Surrogate-model predictions

estimated HSE06 predicts that the Na interstitial adjacent to a vacancy on the Zr sublattice in HfZrO4 (Pc) (an ordered alloy) has a binding energy with pair and constituents neutral of 5.7 eV.
ML-estimated HSE06 predicts that the Mg-on-Ti substitution in the first coordination shell of Si on the Ti sublattice in rutile (TiO2) has a binding energy of the neutral pair of 0.43 eV.
surrogate HSE06 gives the 1NN complex of a single C atom replacing O with the Cl-on-O substitution in α-quartz GeO2 a binding energy of the pair in charge state +1 of 0.52 eV.
surrogate HSE06 predicts that the Zr_Be-K_i complex in wurtzite BeO has a Fermi-level-dependent binding energy at mid-gap of -1.23 eV.
surrogate HSE06 predicts that a complex of a single W atom replacing In and Mn substituting for In at nearest-neighbour separation in cubic In2O3 has a binding energy (positive if they attract) (Mn_In(+1) + W_In(+3) → Mn_In–W_In(+4)) of -0.75 eV.
estimated HSE06 gives As on O's site next to In on Hf's site in monoclinic HfO2 an energy lowering upon pairing, As_O(-1) + In_Hf(-1) → As_O–In_Hf(-2) of 0.17 eV.
surrogate HSE06 predicts that the V_Si-N_i pair in diamond cubic Si has a binding energy when E_F lies at the valence band's top of 2.38 eV.
surrogate HSE06 predicts that a single W atom replacing Y and a single Si atom replacing Y on neighbouring sites in cubic Y2O3 (Ia-3) has an energy gain upon Si_Y(+1) + W_Y(+2) → Si_Y–W_Y(+3) of 0.53 eV.
ML-HSE06 predicts that Ca substituting for Ga next to an extra F atom between lattice sites in monoclinic Ga2O3 has a neutral-state association energy of 1.14 eV.
surrogate HSE06 gives a complex of Be substituting for C and Sc in place of one C atom in 4H-SiC (P63mc) an association energy for Be_C(-1) + Sc_C(+1) → Be_C–Sc_C(0) of 1.97 eV.
ML-HSE06 gives the Al_La-Nb_La complex in hexagonal La2O3 a binding energy associated with Al_La(-1) + Nb_La(-1) → Al_La–Nb_La(-2) of 0.31 eV.
ML-predicted HSE06 gives W replacing a Sc atom next to a Cl_i interstitial in cubic Sc2O3 (Ia-3) a charge-conserving binding energy for W_Sc(+2) + Cl_i(0) → W_Sc–Cl_i(+2) of 0.72 eV.
ML-estimated HSE06 gives a Fe atom at an interstitial site beside a Zr atom occupying an Al site in α-Al2O3 a binding energy of the 0 complex of 1.01 eV.
ML-predicted HSE06 predicts that C on Te's site next to interstitial O in zinc-blende ZnTe has a binding energy associated with C_Te(0) + O_i(0) → C_Te–O_i(0) of 1.05 eV.
ML-predicted HSE06 predicts that a Fe interstitial next to a Fe interstitial in monoclinic ZrO2 has a binding energy of the neutral pair of 0.42 eV.
ML-predicted HSE06 predicts that the first-neighbour pair formed by the Mg_Si substitutional defect and a single O interstitial in alpha-quartz SiO2 (P3221) has a binding energy (positive if they attract) (between neutral defects) of 2.5 eV.
ML-estimated HSE06 gives the first-neighbour pair formed by a single Ta atom replacing Ga and the V_Ga defect in crystalline InGaZnO4, with Ga and Zn ordered in rows an association energy for Ta_Ga(+2) + v_Ga(0) → Ta_Ga–v_Ga(+2) of 0.79 eV.
estimated HSE06 predicts that indium substituting for tin beside hafnium in place of one tin atom in rutile SnO2 has a binding energy (positive if they attract) (between neutral defects) of 0.33 eV.
ML-estimated HSE06 gives a Sn_Al substitution beside a Be_Al substitution in wurtzite AlN a complex binding energy for total charge 0 of 0.7 eV.
ML-estimated HSE06 gives the first-neighbour pair formed by one Cu atom in an interstitial position and Na on the Ga sublattice in alpha-GaN a complex binding energy for total charge -1 of 1.74 eV.
ML-HSE06 gives a complex of Sb in place of one Ge atom and a Sr_Ge substitution in germanium a binding energy when E_F lies at mid-gap of 0.7 eV.
ML-estimated HSE06 predicts that Ni on Ti's site next to a vacancy of O in tetragonal SrTiO3 has an energy released by the reaction Ni_Ti(-2) + v_O(+2) → Ni_Ti–v_O(0) of 0.51 eV.
ML-HSE06 gives C on Te's site next to Na on Cd's site in zinc-blende CdTe a charge-conserving binding energy for C_Te(-2) + Na_Cd(-1) → C_Te–Na_Cd(-3) of -0.43 eV.
ML-HSE06 predicts that Nb substituting for Si and O on the N sublattice side by side in β-Si3N4 has a binding energy with pair and constituents neutral of 1.75 eV.
ML-estimated HSE06 gives the N-on-O substitution next to the Si-on-Al substitution in rhombohedral perovskite LaAlO3 a binding energy, neutral complex from neutral partners of 3.88 eV.
estimated HSE06 predicts that an extra Na atom between lattice sites next to the N-on-S substitution in bulk 2H-MoS2 has a binding energy of the neutral pair of 1.88 eV.
estimated HSE06 predicts that interstitial Li with an extra H atom between lattice sites as its nearest neighbour in CuAu-I ordered InGaAs2 (P-4m2) (an ordered alloy) has a binding energy associated with H_i(+1) + Li_i(+1) + 2 e⁻ → H_i–Li_i(0) of 0.03 eV.